formula, space group, functional, unscreened plasma energy of free electrons [eV]
LiGePdSb, No. 216, ML-DFT (r2SCAN), 4.57
Pd6Si2As, No. 189, ML-DFT (r2SCAN), 4.34
BaScPd2Au2, No. 164, ML-DFT (r2SCAN), 3.82
Nb3Ni7Sn4, No. 12, ML-DFT (r2SCAN), 2.26
Ni2CoC, No. 139, ML-DFT (r2SCAN), 3.49
ScZn2Ge, No. 123, ML-DFT (r2SCAN), 5.95
La2Ir4AlSn3, No. 115, ML-DFT (r2SCAN), 3.53
Pd4Zn3P, No. 166, ML-DFT (r2SCAN), 4.85
NbIrAl4Si2, No. 123, ML-DFT (r2SCAN), 3.93
Ta2NbS, P4/mmm, ML-DFT (r2SCAN), 4.93
La2Pt3CuSi4, No. 115, ML-DFT (r2SCAN), 4.71
SrPdPtAl5, Imm2, ML-DFT (r2SCAN), 4.99